| crystal | symmetry | functional | mean electron mass [m_e] |
|---|---|---|---|
| K$_6$EuBr$_8$ | R3 | ML-r2SCAN+rVV10 | 0.43 |
| Ba2RuH6 | Fm-3m | ML-r²SCAN | 0.93 |
| FeCeI7 | Pc | ML-r2SCAN+rVV10 | 20.1 |
| Ca$_2$CdO$_2$Cl$_2$ | C2/m | ML-r2SCAN, without spin-orbit coupling, over all directions | 0.46 |
| Cs2Ca3Sc2US9 | P21 | ML-r2SCAN+rVV10 | 6.9 |
| LaGa$_3$(BO$_3$)$_4$ | R32 | ML-r²SCAN | 2.73 |
| ZnNi2O4 | C2/c | ML-r2SCAN+U | 1.49 |
| LiSiAsTe | Pca2$_1$ | ML-r²SCAN | 0.60 |
| LiGaSn$_2$F$_8$ | P$\bar{1}$ | ML-r²SCAN | 0.92 |
| Cs3RbY2Tl2I9Cl3 | Fm-3m | ML-r2SCAN+rVV10 | 1.09 |
| Li$_{10}$Er$_2$Pd$_3$Se$_3$O$_{17}$ | Pm | ML-r²SCAN | 2.19 |
| La$_3$Al$_5$S$_{12}$ | Ia$\bar{3}$d | ML-r²SCAN | 0.68 |
| C15H14N4O | P21 | ML-r2SCAN+rVV10 | 7.0 |
| Mg$_2$ZrO$_4$ | C2/m | ML-r²SCAN | 0.88 |
| TlScGeF$_6$ | P312 | ML-r2SCAN+rVV10 | 1.35 |
| ordered GeTe$_{0.2}$S$_{1.8}$ | P$\bar{4}$ | ML-r²SCAN | 0.91 |
| Ba$_2$Be$_2$TlHgI$_9$ | P$\bar{1}$ | ML-r2SCAN+rVV10 | 1.30 |
| ordered CaMn$_2$Br$_{1.5}$Cl$_{4.5}$ | P2$_1$ | ML-r2SCAN+U | 5.4 |
| AgGaSeO | Cc | ML-r²SCAN | 0.174 |
| TlBi$_{16}$Sc$_{15}$O$_{48}$ | R3 | ML-r²SCAN | 1.50 |
| C23H13Cl2NO | P-1 | ML-r2SCAN+rVV10 | 5.9 |
| KTbO$_2$ | P6$_3$mc | ML-r²SCAN | 0.66 |
| C$_{10}$H$_{12}$ClNO | P$\bar{1}$ | ML-r2SCAN+rVV10 | 5.8 |
| CsNdS$_2$ | Cccm | ML-r2SCAN+rVV10 | 0.54 |
| Rb$_2$LiHfSb$_2$ | Ibam | ML-r2SCAN+rVV10 | 1.19 |
| SrSe$_4$Br$_6$ | P$\bar{1}$ | ML-r2SCAN+rVV10 | 1.27 |
| Ca2SiO4 | Fd-3m | ML-HSE06 with spin-orbit coupling where it matters, over all directions | 0.47 |
| Zn$_4$Ta$_2$O$_9$ | Pbcn | ML-r²SCAN | 0.68 |
| Fr$_2$NaAcBr$_6$ | P1 | ML-r2SCAN+rVV10 | 0.38 |
| La$_2$WO$_5$(O$_2$) | P2$_1$ | ML-r²SCAN | 6.3 |
| Rb$_2$MnUO$_6$ | P$\bar{3}$1c | ML-r2SCAN+U | 9.7 |
| Mo$_3$W$_6$S$_3$I$_7$Cl$_{14}$ | P1 | ML-r2SCAN+rVV10 | 10.6 |